Estimated by a model fitted to DFT

* InP [F-43m, No. 216], migration of the S_P–Va_P pair, zinc-blende, 2- charge state: surrogate r²SCAN migration barrier 2.39 eV
* Cu2O [Pn-3m, No. 224], migration of the P interstitial, cuprite, 1- charge state: ML-HSE06 migration barrier 0.8 eV
* Al2O3 [R-3c], Sb migration by the interstitial mechanism, corundum, charge +3: estimated HSE06 migration barrier 2.91 eV
* Ge [Fd-3m, No. 227], migration of the Si interstitial, diamond-cubic, neutral charge state: surrogate HSE06 migration barrier 0.55 eV
* In2O3 [Ia-3], P migration by the interstitial mechanism, bixbyite, charge +3: surrogate HSE06 migration barrier 1.67 eV
* Si3N4 [P63/m, No. 176], migration of the In interstitial, β-phase, 3+ charge state: surrogate r²SCAN migration barrier 0.14 eV
* HfO2 [P21/c, No. 14], migration of the As_O–Va_O pair, monoclinic, 1+ charge state: ML-r²SCAN migration barrier 2.88 eV